{"formula": "nickel tantalate", "sg": "#162", "case": "nickel vacancy (V(Ni))", "xc": "an ML model of the study of a defect (r²SCAN, against HSE06's band edges, with one trapped carrier's self-interaction removed)", "remark": "further charges may be stable", "defect's formation energy in mid-gap, under the growth that favours it [eV]": 1.32}
{"formula": "bismuth disulfide", "sg": "#12", "case": "substitutional phosphorus on the sulfur site (P(S))", "xc": "an ML model of the study of a defect (r²SCAN+rVV10, against HSE06's band edges)", "remark": "further charges may be stable", "defect's formation energy in mid-gap, under the growth that favours it [eV]": 1.91}